cubic Ga4LaZr (space group #216) | ML-r2SCAN | shear modulus μ 55 GPa
orthorhombic BrLi5Te2(011) slab (space group #44) | ML-r2SCAN+rVV10 | E_vac − E_VBM 5.13 eV
Si42SnH24PbCl10 (space group P1) | ML-r2SCAN+rVV10 | E_form -0.22 eV/atom
orthorhombic BrCuHgTe (space group #51), substitutional lithium impurity at the mercury site | ML-DD-RSH-CAM (remark: further charges may be stable) | trap level Et − Ev (-1/0) 0.70 eV
monoclinic P2S6Sr2(011) slab (space group #14), from the bulk band edges | ML-r2SCAN+rVV10 | E_vac − E_VBM 5.94 eV
MoPt2Si3/GaN (0001) stack | ML-r2SCAN | specific interface energy γi 1.13 J/m²
monoclinic SSeSi (space group #14), substitutional fluorine impurity at the selenium site | an ML model of the study of a defect (r2SCAN+rVV10, against HSE06's band edges) (remark: further charges may be stable) | defect formation energy for a midgap Fermi level, minimized over the allowed atomic chemical potentials 1.76 eV
tetragonal CuInSe2 (110)/trigonal Mg4Ta2O9 (0001) | ML-r2SCAN+rVV10 (remark: this method failed a lab check) | interfacial work of separation 0.61 J/m²